RbLi2Au3As2 (R-3m) was studied in ML-r2SCAN shifted to the HSE06 gap+SOC, where its α_direct at λ = 589 nm equals 38.5 per μm. Within ML-r2SCAN+rVV10 shifted to the HSE06 gap, USnAs4O12 (P21/m) is found to have an α_direct at λ = 589 nm of 0.0 per μm. Na2InNpCl8 (P-1) was studied in ML-r2SCAN+rVV10 shifted to the HSE06 gap, where its α_direct at λ = 589 nm equals 0.0 per μm. Within ML-r2SCAN shifted to the HSE06 gap, CaCdSn4Se3S3 (C2) is found to have an α_direct at λ = 589 nm of 14.6 per μm. Within ML-r2SCAN+rVV10 shifted to the HSE06 gap, C10H10CdBr2O2S2 (P4/nmm) is found to have an α_direct at λ = 589 nm of 0.0 per μm. Within ML-r2SCAN shifted to the HSE06 gap, GdDy2YNb2As2O16 (P-3m1) is found to have an α_direct at λ = 589 nm of 0.0 per μm. KNaOs2O8 (P-3m1) was studied in ML-r2SCAN shifted to the HSE06 gap, where its α_direct at λ = 589 nm equals 0.7 per μm. K9Nb2As5S3O17 (P1) was studied in ML-r2SCAN shifted to the HSE06 gap, where its α_direct at λ = 589 nm equals 0.0 per μm.